Compound	Symmetry	System	Theory	Remark	Ionisation energy [eV]
stannic oxide	R-3m	(01-15) slab, from the bulk band edges	ML-r2SCAN	-	8.36
Mo13Bi3Nb3O51	Pma2	(100) slab, from the bulk band edges	ML-HSE06	-	8.66
NdTlP2S7	P21/c	(110) slab, from the bulk band edges	ML-HSE06	4f levels left out	6.70
SnSi23O48	C2/m	(11-2) surface, from the bulk band edges	ML-HSE06	-	8.89
Li2GeAs4	Amm2	(001) slab, from the bulk band edges	ML-HSE06	-	4.47
Cu4Ag2Bi4Mo2O17	P-1	(10-1) surface, from the bulk band edges	ML-HSE06	-	6.28
AuPd2K3S10	P21/m	(001) slab, from the bulk band edges	ML-r²SCAN+rVV10	-	4.49
CuMgRb4P4O14	P21	(001) slab, from the bulk band edges	ML-HSE06	-	6.94
Zr2N2Se	P-3m1	(10-10) slab, from the bulk band edges	ML-HSE06	-	5.84
C4H3BrO4	P-1	(010) slab, from the bulk band edges	ML-HSE06	-	7.04
C11H16N2O6Zn	P1	(-411) surface, from the bulk band edges	ML-HSE06	-	7.05
Be10O7N2	P3m1	(10-11) slab, from the bulk band edges	ML-HSE06	-	6.16
TaCu2CoSe4	P-42m	(001) slab, from the bulk band edges	ML-HSE06	-	5.26
HfMgN2	I41/amd	(101) slab, from the bulk band edges	ML-r2SCAN	-	4.15
PbNaI3	Cmcm	(001) slab, from the bulk band edges	ML-HSE06	-	6.60
Ni2Ba	I4/mmm	(001) slab, from the bulk band edges	ML-r2SCAN	-	2.64
Cs3BiO4	P-1	(010) surface, from the bulk band edges	ML-r2SCAN	-	3.82
BeRb2Cs2Sb2	R-3m	(01-12) slab, from the bulk band edges	ML-HSE06	-	2.38
MoPtF6	R-3	(10-11) surface, from the bulk band edges	ML-HSE06	-	7.60
SiMg2	P43212	(100) slab, from the bulk band edges	ML-HSE06	-	4.13
Tl2Te2Se	Imm2	(130) slab, from the bulk band edges	ML-HSE06	-	4.90
Mg2NO6H3	P-62m	(21-30) slab, from the bulk band edges	ML-HSE06	-	7.85
CsB3S5	P212121	(120) slab, from the bulk band edges	ML-r²SCAN+rVV10	-	5.83
Cs2SiP2	Ibam	(110) slab, from the bulk band edges	ML-r2SCAN	-	1.74